Surrogate-model predictions

At the estimated DFT-HSE06 level, vanadium hopping between interstitial positions in InGaZnO4 (indium gallium zinc oxide) (P2/m) (ordered crystalline, +5 charge state) shows a migration barrier of 1.34 eV. At the ML-estimated r2SCAN level, yttrium migration by the vacancy mechanism in BeO (P63mc) (wurtzite, on Be's site, paired with a vacancy of Be, charge -1) shows a rate-limiting migration barrier of 2.48 eV. According to estimated r2SCAN, the +2 state of vacancy-assisted Te on O sites (with V_O) in HfO2 (Pca21) (polar orthorhombic) has a kinetic barrier to long-range diffusion of 2.68 eV. According to surrogate r2SCAN, vacancy-assisted I on O sites (with V_O) in the +1 charge state in θ-Al2O3 has a migration barrier of 4.09 eV. According to ML-estimated r2SCAN, substitutional In on the Si sublattice diffusing with a Si vacancy in the -1 charge state in 4H-SiC has a kinetic barrier to long-range diffusion of 4.76 eV. At the estimated HSE06 level, the +2 state of W(i) in In2O3 (Ia-3) (bixbyite) shows a hopping barrier for long-range diffusion of 1.8 eV. According to ML-predicted r2SCAN, In_Zr bound to a nearest-neighbour Zr vacancy carrying total charge -5 in ZrO2 (P42/nmc) (tetragonal) has a kinetic barrier to long-range diffusion of 2.68 eV. At the surrogate HSE06 level, Y_C–V_C pair in charge state -2 in C (Fd-3m) (diamond-cubic) shows an energy barrier for diffusion (excluding formation) of 8.94 eV. At the surrogate r2SCAN level, interstitial Ar diffusion in AlAs (F-43m) (zinc-blende, charge 0) shows a migration barrier of 1.13 eV. According to ML-r2SCAN, Ge on interstitial sites [+1] in ZnTe (F-43m) (zinc-blende) has an activation energy for migration of 0.49 eV. At the ML-estimated r2SCAN level, interstitial S diffusion in GeO2 (P42/mnm) (rutile, charge -2) shows a diffusion barrier of 0.62 eV. At the surrogate r2SCAN level, interstitial P in the +3 charge state in AlN (P63mc) (wurtzite) shows a rate-limiting migration barrier of 1.58 eV.